Predictions of a model fitted to DFT for possibly hypothetical materials:

ML-r2SCAN with HSE06's shift run on amorphous Si53Al27Zn20 oxide (remark: a learned potential made the glass; this method failed a lab check) finished: estimated E_Tauc = 5.03 eV
ML-r2SCAN with HSE06's shift run on amorphous Zn43W30Ge23Ni4 oxide (remark: a learned potential made the glass; this method failed a lab check) finished: estimated E_Tauc = 4.21 eV
ML-r2SCAN with HSE06's shift run on amorphous Al68Ca32 oxynitride with 18% N (remark: a learned potential made the glass; this method failed a lab check) finished: estimated E_Tauc = 4.60 eV
ML-r2SCAN with HSE06's shift run on a-As0.04Sb0.49S0.47 (remark: a learned potential made the glass; this method failed a lab check) finished: estimated E_Tauc = 1.00 eV
ML-r2SCAN with HSE06's shift run on amorphous Zr42Ta36Al22 oxide (remark: a learned potential made the glass; this method failed a lab check) finished: estimated E_Tauc = 4.91 eV
ML-r2SCAN with HSE06's shift run on amorphous Ag26Ge7Sb23Se44 (remark: a learned potential made the glass; this method failed a lab check) finished: estimated E_Tauc = 0.83 eV
ML-r2SCAN with HSE06's shift run on a-B0.64Ca0.36O1.32 (remark: a learned potential made the glass; this method failed a lab check) finished: estimated E_Tauc = 6.78 eV
ML-r2SCAN with HSE06's shift run on amorphous Ta65Si28Pb7 oxide (remark: a learned potential made the glass; this method failed a lab check) finished: estimated E_Tauc = 4.78 eV